ML-HSE06 gives Cu2Ag4Sn3S9 [Cmc2_1] a formation energy per atom of -0.35 eV per atom.

ML-r2SCAN predicts that the (113) surface of Sc2IrGa8 [P4/mmm] has a work function Φ of 4.35 eV.

ML-PBEsol + spin-orbit coupling predicts that Sr2Ca3Mg10Pt5 [R-3m] has a room-temperature resistivity of 27.8 micro-ohm cm.

ML-PBEsol predicts that Tl2GaBi4Te21As8 [P-3m1] has a bulk modulus B of 27.0 GPa.

ML-r2SCAN gives the dibarium silicate (111) surface [Fddd] an ionization potential (IP) of 3.54 eV.

ML-r2SCAN gives Sc6Zr2HC6O [Fm-3m] an estimated bandgap energy of 0.00 eV.

ML-r2SCAN+rVV10 gives amorphous La43In32Sn25 oxide (remark: a learned potential made the glass) a mass density of 6.46 g cm⁻³.

ML-r2SCAN predicts that MgPtZnAl2 [I4mm] has a formation energy per atom of -0.51 eV per atom.

ML-r2SCAN gives a film of YZn on GaN (10-10) an energy per unit interface area of -0.51 J/m².

ML-r2SCAN predicts that Hf6Ru5Ir [Immm] has a plasma frequency ωp of 4.02 eV.

ML-r2SCAN predicts that a neutral neodymium-site vacancy in NdBi2O4Cl [P4/mmm] (Nd-rich limit) has an E_form of 13.55 eV.

an ML model of a dielectric-dependent hybrid + spin-orbit coupling gives the Y0.5Bi0.5ScO3/PbTiO3 heterojunction, (001) orientation, at the in-plane lattice constant of SrTiO3 (remark: this method failed a lab check) a conduction band offset of PbTiO3 with respect to Y0.5Bi0.5ScO3 of -1.73 eV.